Estimates from a network trained on simulations for real and hypothetical materials (not calculations).

CrNb5Se8 (Pm) by ML-r2SCAN => modulus of rigidity (G) 45.4 GPa
orthorhombic Ti4CuN2 (Cmcm) by ML-r²SCAN+rVV10 => modulus of rigidity (G) 127 GPa
triclinic KBaSbS4 (P1) by ML-r²SCAN+rVV10 => modulus of rigidity (G) 10.4 GPa
tetragonal Pd2MnAu (P4mm) by ML-r2SCAN => modulus of rigidity (G) 50 GPa
monoclinic Bi3CuS5 (C2/m) by ML-r2SCAN => modulus of rigidity (G) 19.7 GPa
Nb6Si3PoSb2O8 (I4/mmm) by ML-r2SCAN => modulus of rigidity (G) 58 GPa
orthorhombic TbNi5Ge3 (Pnma) by ML-PBEsol => modulus of rigidity (G) 59 GPa
triclinic CsK2Mg4Ga4(NO)F24·H2O (P1) by ML-r2SCAN => modulus of rigidity (G) 29.5 GPa
triclinic Cu8AuGa7O16 (P1) by ML-r²SCAN+U => modulus of rigidity (G) 26.5 GPa
triclinic K2U3WO12 (P-1) by ML-r²SCAN+U => modulus of rigidity (G) 40.3 GPa
ScAgGa2 (Pnma) by ML-r2SCAN => modulus of rigidity (G) 51 GPa
CoCrV4O12 (P1) by ML-r²SCAN+U => modulus of rigidity (G) 36.9 GPa
rhombohedral Cd2Ga3CrO8 (R-3m) by ML-r²SCAN+U => modulus of rigidity (G) 62 GPa
hexagonal Zr2Ta7In2C6 (P6_3/mmc) by ML-r2SCAN => modulus of rigidity (G) 142 GPa
Sr11H18Cl4 (P-1) by ML-r2SCAN => modulus of rigidity (G) 23.0 GPa
monoclinic LuNbO4 (P2/c) by ML-r2SCAN => modulus of rigidity (G) 68 GPa